Si0.51Y0.26La0.23O1.32N0.29 glass by an ML model of a learned potential -> volumetric mass density 4.3 g/cm^3
Ta2O5–Sc2O3–SiO2–TiO2 glass (70.1 mol% Ta2O5, 16.8 mol% Sc2O3, 7.5 mol% SiO2, 5.6 mol% TiO2) by an ML model of a learned potential -> volumetric mass density 6.1 g/cm^3
Ge0.72Ti0.28O1.74N0.17 glass by an ML model of a learned potential -> volumetric mass density 3.6 g/cm^3
Si29Sb54Te17 glass (at.%) by an ML model of a learned potential -> volumetric mass density 5.3 g/cm^3
Si0.39Y0.32Al0.29O1.45N0.16 glass by an ML model of a learned potential -> volumetric mass density 3.6 g/cm^3
TiO2–SiO2–La2O3 glass (46.2 mol% TiO2, 38.2 mol% SiO2, 15.6 mol% La2O3) by an ML model of a learned potential -> volumetric mass density 4.3 g/cm^3
Ge10Te9Se81 glass (at.%) by an ML model of a learned potential -> volumetric mass density 4.2 g/cm^3
amorphous Sb8Te92 by an ML model of a learned potential -> volumetric mass density 6.0 g/cm^3
Ge6As13Se81 glass (at.%) by an ML model of a learned potential -> volumetric mass density 4.1 g/cm^3
Mg0.74Si0.26O0.96N0.2 glass by an ML model of a learned potential -> volumetric mass density 2.9 g/cm^3
amorphous Si25Sb7Te68 by an ML model of a learned potential -> volumetric mass density 4.6 g/cm^3
Si0.55Al0.37Sr0.08O1.53N0.13 glass by an ML model of a learned potential -> volumetric mass density 2.7 g/cm^3